Formula & Symmetry & Method & Shear modulus μ [GPa] \\
\hline
FrGaGe & P$\bar{6}$m2, hexagonal & ML-LDA & 22.1 \\
Th$_{4}$SbSeN$_{2}$ & P4/nmm, tetragonal & ML-r2SCAN & 44.1 \\